Estimated by a model fitted to DFT

{"formula": "corundum aluminum oxide", "sg": "R-3c", "case": "As diffusing interstitially, singly positive", "xc": "ML-r2SCAN meta-GGA", "migration barrier [eV]": 2.17}
{"formula": "zinc blende silicon carbide", "case": "F in an interstitial position complexed with Li in an interstitial position", "xc": "ML-HSE06 hybrid DFT", "binding energy (neutral pair from neutral constituents, energy released on pairing) [eV]": 3.17}
{"formula": "bixbyite yttria", "sg": "Ia-3", "case": "diffusion of O-site As via O vacancies, singly negative", "xc": "ML-r2SCAN meta-GGA", "migration barrier [eV]": 3.01}
{"formula": "h-boron nitride", "case": "substitutional Lu impurity at the B site complexed with a substitutional Ta impurity at the B site", "xc": "ML-HSE06 hybrid DFT", "binding energy (neutral pair from neutral constituents, energy released on pairing) [eV]": 1}
{"formula": "α-quartz silica", "sg": "P3221", "case": "substitutional Mg impurity at the Si site complexed with an O self-interstitial", "xc": "ML-HSE06 hybrid DFT", "binding energy ((Mg_Si-O_i)⁻ from Mg_Si⁻ + O_i⁰, energy released on pairing) [eV]": 1.98}
{"formula": "aluminum nitride", "case": "substitutional As impurity at the Al site complexed with Cr in an interstitial position", "xc": "surrogate HSE06 hybrid DFT", "binding energy (E_F at midgap, energy released on pairing) [eV]": 0.38}
{"formula": "sinoite (disilicon dinitride oxide)", "case": "substitutional Ag impurity at the Si site complexed with a substitutional Cu impurity at the Si site", "xc": "ML-HSE06 hybrid DFT", "remark": "shallow levels aren't counted", "(5-/6-) CTL below the CBM [eV]": 2.04}
{"formula": "monoclinic ZrO2", "sg": "P21/c", "case": "vacancy of Zr next to a vacancy of Zr", "xc": "ML-HSE06 hybrid DFT", "binding energy (neutral pair from neutral constituents, energy released on pairing) [eV]": 1.06}
{"formula": "β-silicon nitride", "case": "substitutional Cd impurity at the Si site complexed with a substitutional Zr impurity at the Si site", "xc": "ML-predicted HSE06 hybrid DFT", "binding energy (E_F at the VBM, energy released on pairing) [eV]": 0.35}
{"formula": "baddeleyite-type hafnia", "case": "substitutional Mg impurity at the Hf site complexed with Fe in an interstitial position", "xc": "ML-HSE06 hybrid DFT", "binding energy (Fermi level at the host's own trapped hole's level, energy released on pairing) [eV]": 0.1}
{"formula": "fluorite-type nickel disilicide", "sg": "Fm-3m", "case": "diffusion of Ni-site B via Ni vacancies", "xc": "surrogate r2SCAN meta-GGA", "migration barrier [eV]": 2.5}
{"formula": "anatase titanium dioxide", "sg": "I41/amd", "case": "substitutional S impurity at the O site complexed with Cl in an interstitial position", "xc": "surrogate HSE06 hybrid DFT", "binding energy ((S_O-Cl_i)³⁺ from S_O²⁺ + Cl_i⁺, energy released on pairing) [eV]": 0.28}
{"formula": "HZO", "sg": "Pc", "case": "substitutional Be impurity at the Zr site complexed with a substitutional Ge impurity at the Hf site, alloy with ordered site occupancy", "xc": "ML-predicted HSE06 hybrid DFT", "remark": "shallow levels aren't counted", "(0/2-) CTL above the VBM [eV]": 1.44}
{"formula": "magnesium oxide", "case": "substitutional Sc impurity at the Mg site complexed with N in an interstitial position", "xc": "surrogate HSE06 hybrid DFT", "remark": "shallow levels aren't counted", "(0/-) CTL below the CBM [eV]": 0.02}
{"formula": "antiferrodistortive STO", "case": "substitutional Fe impurity at the Sr site complexed with a substitutional N impurity at the O site", "xc": "ML-HSE06 hybrid DFT", "remark": "shallow levels aren't counted", "(2+/-) CTL above the VBM [eV]": 1.75}
{"formula": "calcium fluoride", "sg": "Fm-3m", "case": "substitutional C impurity at the F site complexed with Mn in an interstitial position", "xc": "ML-HSE06 hybrid DFT", "binding energy ((C_F-Mn_i)⁺ from C_F⁰ + Mn_i⁺, energy released on pairing) [eV]": 2.74}
{"formula": "bixbyite indium(III) oxide", "sg": "Ia-3", "case": "substitutional Ca impurity at the In site complexed with a substitutional Ti impurity at the In site", "xc": "estimated HSE06 hybrid DFT", "remark": "shallow levels aren't counted", "(+/0) CTL above the VBM [eV]": 0.37}
{"formula": "silicon", "case": "Si vacancy complexed with Fe in an interstitial position", "xc": "ML-estimated HSE06 hybrid DFT", "binding energy (neutral pair from neutral constituents, energy released on pairing) [eV]": 2.13}
{"formula": "MoS2", "sg": "P63/mmc", "case": "W migration by the interstitial mechanism, bulk 2H, charge +6", "xc": "ML-predicted r2SCAN meta-GGA", "migration barrier [eV]": 1.63}
{"formula": "beta-gallium(III) oxide", "sg": "C2/m", "case": "substitutional As impurity at the O site complexed with a substitutional Hf impurity at the Ga site", "xc": "surrogate HSE06 hybrid DFT", "binding energy (E_F at midgap, energy released on pairing) [eV]": -0.54}
{"formula": "indium phosphide", "case": "substitutional Sb impurity at the In site complexed with an In self-interstitial", "xc": "ML-estimated HSE06 hybrid DFT", "binding energy (neutral pair from neutral constituents, energy released on pairing) [eV]": 0.38}
{"formula": "germanium", "case": "substitutional Al complexed with substitutional Zn", "xc": "ML-estimated HSE06 hybrid DFT", "binding energy ((Al_Ge-Zn_Ge)³⁻ from Al_Ge⁻ + Zn_Ge²⁻, energy released on pairing) [eV]": -0.93}
{"formula": "hexagonal lanthana", "sg": "P-3m1", "case": "Re diffusing interstitially, singly positive", "xc": "ML-estimated r2SCAN meta-GGA", "migration barrier [eV]": 1.46}
{"formula": "rutile tin dioxide", "case": "substitutional Lu impurity at the Sn site complexed with a substitutional Nb impurity at the Sn site", "xc": "ML-predicted HSE06 hybrid DFT", "remark": "shallow levels aren't counted", "(+/0) CTL above the VBM [eV]": 0.35}
{"formula": "cadmium telluride", "case": "substitutional Br impurity at the Te site complexed with a substitutional In impurity at the Cd site", "xc": "ML-predicted HSE06 hybrid DFT", "remark": "shallow levels aren't counted", "(2+/0) CTL below the CBM [eV]": 0.17}
{"formula": "IGZO", "sg": "P2/m", "case": "substitutional Re impurity at the Ga site complexed with antisite Zn on the Ga sublattice, alloy with ordered site occupancy", "xc": "ML-HSE06 hybrid DFT", "binding energy (E_F at the VBM, energy released on pairing) [eV]": 0.83}
{"formula": "gallium nitride", "case": "substitutional Ag impurity at the Ga site complexed with a substitutional Mn impurity at the Ga site", "xc": "surrogate HSE06 hybrid DFT", "binding energy (E_F at the VBM, energy released on pairing) [eV]": 0.31}
{"formula": "hafnium silicate", "sg": "I41/amd", "case": "substitutional B impurity at the Hf site complexed with Cu in an interstitial position", "xc": "surrogate HSE06 hybrid DFT", "binding energy ((B_Hf-Cu_i)²⁺ from B_Hf⁰ + Cu_i²⁺, energy released on pairing) [eV]": 2.7}
{"formula": "zinc oxide", "case": "H in an interstitial position complexed with vanadium in an interstitial position", "xc": "ML-HSE06 hybrid DFT", "remark": "shallow levels aren't counted", "(2+/0) CTL above the VBM [eV]": 2.46}
{"formula": "zirconium silicate", "sg": "I41/amd", "case": "substitutional Cl impurity at the O site complexed with a substitutional Mg impurity at the Zr site", "xc": "ML-predicted HSE06 hybrid DFT", "binding energy ((Cl_O-Mg_Zr)⁻ from Cl_O⁺ + Mg_Zr²⁻, energy released on pairing) [eV]": 1.58}
{"formula": "diamond (carbon)", "case": "substitutional Cl complexed with substitutional vanadium", "xc": "estimated HSE06 hybrid DFT", "binding energy ((Cl_C-vanadium_C)⁻ from Cl_C⁰ + vanadium_C⁻, energy released on pairing) [eV]": 3.07}
{"formula": "gallium arsenide", "case": "antisite Ga on the As sublattice complexed with a substitutional I impurity at the As site", "xc": "ML-predicted HSE06 hybrid DFT", "binding energy ((Ga_As-I_As)⁰ from Ga_As²⁻ + I_As²⁺, energy released on pairing) [eV]": 1.08}